| Compound | Space group | System | Method | Remark | Result |
|---|---|---|---|---|---|
| AgYO2(411) surface | I41/amd | from the bulk band edges | ML-DFT-r2SCAN | - | ionization potential (IP) 4.5 eV |
| Al | - | single silicon impurity atom | ML-DFT-r2SCAN | - | solution enthalpy referenced to the pure solute element 0.7 eV |
| hafnium oxide (001) (tetragonal zirconia structure) covered by titanium nitride (001) | - | - | ML-r2SCAN+rVV10 with HSE06 band edges | - | φBn 1.3 eV |
| calcium carbonate (10−14) (calcite type) covered by chromium(110) | - | - | ML-r2SCAN+rVV10 with HSE06 band edges | - | φBn 2.9 eV |
| Ba2Ti7O16 | R-3 | Ba vacancy (V_Ba) diffusion, ion charge: 2, path: the easiest | ML-HSE06 on a learned potential's paths | - | diffusion energy barrier 1.4 eV |
| BaCuTiS3 | Cmcm | - | ML-DFT-r2SCAN | - | bulk modulus K 67 GPa |
| Pd2Au2Sn | Imma | - | ML-DFT-r2SCAN | - | bulk modulus K 145 GPa |
| P-3m1 palladium thiophosphate (0001) with a Fm-3m lanthanum bismuthide (100) overlayer | - | - | ML-r2SCAN+rVV10 | this method failed a lab check | W_sep 0.4 J m-2 |
| LiTlZnSe2 | C2/m | temperature: 300 | ML-DFT-r2SCAN | - | isotopically pure average lattice thermal conductivity at 300 K (r2SCAN, BTE) 0.6 W/mK |
| GePS(001) surface | Pnna | from the bulk band edges | ML-r2SCAN+rVV10 | - | ionization potential (IP) 6.2 eV |
| RhScO3 | Pnma | (121) surface | ML-DFT-r2SCAN | - | ionization potential (IP) 5.4 eV |
| thorium dioxide (110) (fluorite type) covered by tin(100) | - | - | ML-r2SCAN+rVV10 | this method failed a lab check | W_sep 0.8 J m-2 |